Estimates, from a fitted model

For each compound: ML-estimated Debye temperature θ_D [K]; ML-estimated formation enthalpy [eV/at.]
PtS1.6Sn0.4: 239 -0.49
KZn₃Ge₂O₉ (P6₃/mmc, #194): 353 -1.86
NaCu4SbS7: 267 -0.39
Lu₀.₈Sc₀.₂MnSi (Pnma, #62): 359 -0.63
Li₃LaSb₂: 302 -0.95
HoSbPd (F4̄3m, #216): 268 -1.21
TaPdGe: 273 -0.45
Rb₃AgSn₄: 146 -0.30